Predictions of a model fitted to DFT for known or invented materials (not simulated directly)

We ran ML-r²SCAN+rVV10 on potassium chloride (KCl) (space group #225) and found that its m_e* is 0.44 mₑ.
We ran ML-DFT-r2SCAN on NaFeCoH6 (space group #149) and found that its m_e* is 1.38 mₑ.
When LiScTeSe (space group Cc) is calculated with ML-r²SCAN+rVV10, the m_e* is 0.80 mₑ.
We ran ML-r²SCAN+rVV10 on Y6PtI10 (space group #2) and found that its m_e* is 1.11 mₑ.
When Mg6Sb3P (space group #38) is calculated with ML-r²SCAN+rVV10, the m_e* is 0.32 mₑ.
When Al(NO3)2F (space group P-1) is calculated with ML-r²SCAN+rVV10, the m_e* is 6.1 mₑ.
When C2H8Cl3AuP (space group #14) is calculated with ML-r²SCAN+rVV10, the m_e* is 1.06 mₑ.
We ran ML-r²SCAN+rVV10 on TiCrAg2Bi5S12 (space group #7) and found that its m_e* is 2.41 mₑ.
When TeH8C12N6O2 (space group #14) is calculated with ML-r²SCAN+rVV10, the m_e* is 4.8 mₑ.
We ran ML-r²SCAN+rVV10 on Na2CaTlCl7 (space group #113) and found that its m_e* is 0.80 mₑ.
We ran ML-DFT-r2SCAN on SrCaZrSc2O7 (space group #36) and found that its m_e* is 1.06 mₑ.
We ran ML-DFT-r2SCAN on La2HfO5 (space group C2/c) and found that its m_e* is 1.04 mₑ.
We ran ML-DFT-r2SCAN on Tb2CI2 (space group #164) and found that its m_e* is 0.44 mₑ.
When AlV3O6 (space group #5) is calculated with ML-r²SCAN+U, the m_e* is 9.1 mₑ.
We ran ML-DFT-r2SCAN on DyMg2Cr3S8 (space group R-3m) and found that its m_e* is 1.08 mₑ.
We ran ML-r²SCAN+rVV10 on Mg3Ga2Si2Sn8Te16 (space group #18) and found that its m_e* is 0.35 mₑ.
When PbGa2Al2O7 (space group #15) is calculated with ML-DFT-r2SCAN, the m_e* is 0.84 mₑ.
When Be(SO3)2·4H2O (space group #122) is calculated with ML-r²SCAN+rVV10, the m_e* is 0.59 mₑ.
When Na2AgP2Se7 (space group #15) is calculated with ML-DFT-r2SCAN, the m_e* is 3.0 mₑ.
We ran ML-r²SCAN+rVV10 on PdSe2Br6 (space group #15) and found that its m_e* is 1.29 mₑ.
When AgInTeS4 (space group #74) is calculated with ML-DFT-r2SCAN, the m_e* is 0.31 mₑ.
We ran ML-DFT-r2SCAN on calcium gallate (CaGa2O4) (space group #4) and found that its m_e* is 0.39 mₑ.
When GaSc3S6 (space group #87) is calculated with ML-r²SCAN+rVV10, the m_e* is 0.53 mₑ.
When Sr3As4O12Br2 (space group #148) is calculated with ML-r²SCAN+rVV10, the m_e* is 0.46 mₑ.
We ran ML-DFT-r2SCAN on MgGaS2 (space group #43) and found that its m_e* is 0.58 mₑ.
When B19H17FO2 (space group #2) is calculated with ML-r²SCAN+rVV10, the m_e* is 7.5 mₑ.
When LaNbSe4 (space group P2/c) is calculated with ML-DFT-r2SCAN, the m_e* is 0.97 mₑ.
When CH3O4PZn (space group #148) is calculated with ML-r²SCAN+rVV10, the m_e* is 0.67 mₑ.
We ran ML-r²SCAN+rVV10 on Cs2TcBrCl5 (space group #12) and found that its m_e* is 6.3 mₑ.
We ran ML-r²SCAN+U on Ti11Ni2N3O18 (space group #19) and found that its m_e* is 6.6 mₑ.
We ran ML-r²SCAN+rVV10, without spin-orbit coupling, over all directions on TiBAsO6 (space group #194) and found that its m_e* is 1.11 mₑ.
When Rb8Tb3Ce4YSe16 (space group #10) is calculated with ML-r²SCAN+rVV10, the m_e* is 3.8 mₑ.